Surrogate-model predictions

At the ML-predicted HSE06 level, the nearest-neighbour pair of N at an interstitial site and one Ga atom in place of a host Si atom in 4H-SiC (P63mc) shows an association energy for Ga_Si(0) + N_i(+1) → Ga_Si–N_i(+1) of 1.15 eV.

At the ML-estimated HSE06 level, the Ta_Hf-W_Hf complex in monoclinic HfO2 (remark: shallow levels aren't counted) shows a transition level above valence band (+1/0) of 4.5 eV.

According to estimated r2SCAN, B_int in charge state +1 in Y2O3 (Ia-3) (bixbyite) has a long-range migration barrier of 1.8 eV.

At the ML-predicted r2SCAN level, I_O bound to a nearest-neighbour O vacancy with charge +1 in BeO (wurtzite) shows an activation energy for migration of 5.13 eV.

At the surrogate HSE06 level, Zr on the Si sublattice next to a vacancy on the Si sublattice in zircon-type HfSiO4 (remark: shallow levels aren't counted) shows a thermodynamic 0/-1 level above the valence band of 2.27 eV.

At the ML-HSE06 level, the first-neighbour pair formed by the C-on-Ga substitution and the Ti-on-Ga substitution in wurtzite GaN (P63mc) shows a binding energy (positive if they attract) (Fermi level at mid-gap) of 0 eV.

At the ML-HSE06 level, C on In's site next to a vacancy of P in zinc-blende InP (F-43m) shows a binding energy at E_F = the conduction band's bottom of 1.14 eV.

According to ML-predicted r2SCAN, interstitial P in the 0 charge state in SiGe (ordered zinc-blende) has an energy barrier for diffusion (excluding formation) of 0.97 eV.

At the surrogate HSE06 level, C on La's site next to interstitial Mn in hexagonal La2O3 shows a defect-pair binding energy for C_La(-5) + Mn_i(-1) → C_La–Mn_i(-6) of 1.39 eV.

According to ML-predicted r2SCAN, the +2 state of interstitially diffusing Cr in In2O3 (bixbyite) has a migration barrier of 1.28 eV.

At the ML-predicted HSE06 level, Hf substituting for Si adjacent to the V_Si defect in β-Si3N4 shows a reaction energy gain for Hf_Si(0) + v_Si(-2) → Hf_Si–v_Si(-2) of 1.35 eV.

At the ML-predicted HSE06 level, a nearest-neighbor pair of a Co interstitial and Te in place of one Si atom in diamond cubic Si (Fd-3m) (remark: shallow levels aren't counted) shows a location of ε(+3/+2) above the valence band edge of 0.13 eV.

According to surrogate r2SCAN, the As interstitial in the -1 charge state in rutile SnO2 has a rate-limiting migration barrier of 0.8 eV.

At the ML-HSE06 level, the first-neighbour pair formed by substitutional Ti on the W site and one Sb atom in place of a host W atom in 2H-WSe2 (P63/mmc) shows a neutral binding energy of 0.14 eV.

At the estimated HSE06 level, Ag occupying one Ga site with substitutional As on the Ga site as its nearest neighbour in zinc-blende GaAs (remark: shallow levels aren't counted) shows a (+1/0) level measured from the valence band maximum of 0.19 eV.

At the estimated DFT-HSE06 level, a complex of a vanadium interstitial defect and a substitutional N impurity at the F site in calcium fluoride (CaF2) (Fm-3m) (remark: shallow levels aren't counted) shows a (0/1+) CTL above the VBM of 4.48 eV.

At the ML-estimated r2SCAN level, interstitial P diffusion in InGaZnO4 (P2/m) (ordered crystalline, charge +1) shows a rate-limiting migration barrier of 1.11 eV.

According to ML-estimated HSE06, Sn occupying one Al site adjacent to one Ca atom in place of a host Al atom in corundum (Al2O3) has a binding energy (positive if they attract) (Ca_Al(-1) + Sn_Al(-1) → Ca_Al–Sn_Al(-2)) of -0.17 eV.

According to ML-predicted HSE06, the nearest-neighbour pair of the H interstitial and Zn on the Zr sublattice in HfZrO4 (Pc) (an ordered alloy) has an association energy for Zn_Zr(-2) + H_i(-1) → Zn_Zr–H_i(-3) of 0.08 eV.

At the estimated r2SCAN level, mobile interstitial Al in the +1 charge state in ZnTe (zinc-blende) shows an energy barrier for diffusion (excluding formation) of 1.03 eV.

According to surrogate r2SCAN, the +1 state of Ti atom at an interstitial site in InGaAs2 (P-4m2) (ordered zinc-blende) has a migration barrier of 1 eV.

According to ML-HSE06, the first-neighbour pair formed by Zr substituting for Zn and interstitial Se in zinc-blende ZnSe has a pair binding energy at total charge +2 of 0.41 eV.

According to ML-predicted HSE06, C on the O site paired with Na on the Ti site in rutile TiO2 has a binding energy (positive if they attract) (C_O(+1) + Na_Ti(-3) → C_O–Na_Ti(-2)) of 0.39 eV.

According to ML-HSE06, a nearest-neighbor pair of a Li interstitial and interstitial H in baddeleyite (ZrO2) has a Fermi-level-dependent binding energy at the host's own trapped hole's level of -0.04 eV.